orthorhombic Ge₂ON₂(100) on tetragonal BaSrTi₂O₆(100) [perovskite (110)] by ML-r²SCAN+rVV10 (remark: this method failed a lab check) → work of separation 2.66 J/m²
YCoB₂O₆ (space group No. 5) by ML-r²SCAN+U and HSE06 → static dielectric constant 11.5
cubic SrS(100)/orthorhombic ZnGeN₂(010) interface by ML-r²SCAN+rVV10 with HSE06 band edges → valence offset (film less substrate) 0.05 eV
Ca₂K₅N (space group No. 164) by ML-r²SCAN+rVV10 → estimated band gap 0.00 eV
GaZn₂CuTe₄ (space group No. 121), carbon on the tellurium site (C_Te) by ML-HSE06 (remark: further charges may be stable) → transition level above valence band (0/-1) 0.17 eV
Sn₂ScCa(010) slab (space group No. 38) by an ML model of the study of adsorption in HSE06+D4 (starting from r²SCAN's structures) → adsorption energy of F by HSE06+D4 -2.54 eV
CdZnSi2P4 (space group I-4), As on Si's site, in the growth that favours it most by ML-r²SCAN with HSE06 band edges (remark: further charges may be stable) → formation energy with Fermi level in mid gap 1.07 eV
FeRbAs (space group No. 216) by ML-r²SCAN+rVV10 → estimated band gap 0.17 eV
Si₁₋ₓGeₓ (x = 0.875)/Zn₀.₁₈₇₅Mg₀.₈₁₂₅S₀.₉₃₇₅Te₀.₀₆₂₅ heterostructure grown on Ge(110) by ML-HSE06+SOC (remark: this method failed a lab check) → electron barrier from the first layer into the second 0.34 eV
TcCa₂H₃IBr₃(0001) slab (space group No. 164), from the bulk band edges by ML-HSE06 → ionization potential 6.03 eV
N in the Ir matrix (T = 550 K) by ML-r²SCAN → free energy of segregation to grain boundaries -1.19 eV
SnTi₂S₆(101̄1) slab (space group No. 162) by ML-RPBE → adsorption energy of N by RPBE 1.44 eV
YGaO3 (space group Pnma), interstitial H by an ML model of the study of a defect (r²SCAN, against HSE06's band edges) (remark: further charges may be stable) → defect's formation energy in mid-gap, under the growth that favours it 1.26 eV
cubic AlSb(110)/antiferroelectric PbZrO₃(100) interface by ML-r²SCAN+rVV10 with HSE06 band edges → valence offset (film less substrate) 1.30 eV
WSi₂(110)/1L PtS₂ by ML-r²SCAN+rVV10 → unrelaxed work of separation 1.43 J/m²
LaPt₅/H-terminated diamond(111) Schottky contact by ML-r²SCAN with HSE06 band edges (remark: this method failed a lab check) → electron barrier 4.15 eV
La8Zn2Si (space group C2/m), (20-1) surface by ML-RPBE → adsorption energy of H by RPBE -0.71 eV
amorphous As28Sb15Se57 by ML-r²SCAN+rVV10 (remark: a learned potential made the glass) → formation energy -0.08 eV/atom
non-crystalline Sb₂₆Te₇₄ by an ML model of a learned potential → density 6.09 g/cm³
Sb in W at 650 K by ML-r²SCAN → free energy of segregation to grain boundaries -1.83 eV
V(110)/B-terminated W₂B(001) (CuAl2 structure) stack by ML-r²SCAN+rVV10 (remark: this method failed a lab check) → work of separation 5.80 J/m²
Cu₉Y₂Si₈ (space group No. 166) by ML-r²SCAN → resistivity at 300 K 19.8 μΩ cm
hexagonal Nb₂AlC(0001) on cubic YMg(100), fit 2 by ML-r²SCAN+rVV10 (remark: this method failed a lab check) → work of separation 2.87 J/m²
La4N2Se3 (space group C2/c), F on Se's site by ML-r²SCAN+rVV10 with HSE06 band edges (remark: further charges may be stable) → transition level above valence band (+1/0) 2.39 eV